Estimates, from a fitted model

For each compound: ML-estimated mean atomic volume [Å³]; ML-estimated polycrystalline bulk modulus [gigapascals]; ML-estimated fusion temperature [K]
HoIrSi2 17.1, 158, 2094
C2F2O8RuSe2 (P2_1/c) 13.4, 26.4, 641
Na2O6PbSi2 13.7, 58, 1205
GaNaF4 12.5, 51, 960
BaBrCoP 24, 49.5, 1300
Sr2.99Eu0.01Al2O6 13.3, 127, 1932
BaP2Pb6 30, 38.4, 878
As8P3H27C2 (P2_1/m) 13.1, 10.0, 365
NaC3O6ClF8S 14.4, 10.6, 300
BrF4NiO3Rb3 18.0, 28.1, 850
CuRe2H2O9 12.8, 35.0, 816
La0.85Bi0.15MnO3 12.3, 137, 1912
Fe1.89Co0.11O3 10.1, 204, 1704
BaH4IrO2Br6 21, 14.5, 569
P2Rb2S11Ta2 26, 17.9, 1016
Cs2Sn0.99In0.01I5.97 44, 10.4, 725
CsH2VO2F4 14.7, 16.4, 532
NaSrHC2F3 13.2, 35.1, 839
NiSiTe3 26, 35.7, 1002
I3Rb2Re3Se4 (P2_1/c) 33, 15.1, 908
Ba4Cu6Gd2O13 (Pmmm) 13.9, 105, 1620
K3HoP2O8 14.6, 55, 1604
Cu(OH)Cl·4H2O 9.0, 30.4, 547
BaOs4P12 15.9, 179, 1875
NaSmCdSe3 27, 37.3, 1291
Al3La2Si2 22, 78, 1597
GeK4Nb8O34P4 14.3, 73, 1451
BiCl8I 30, 11.7, 444
F14Nb2S 15.2, 11.2, 340
RbFeBr4 34, 11.7, 631
Sr2HfCu2O5 (C2/m) 14.6, 105, 1754
Ni3V6Fe4O24 11.8, 108, 1427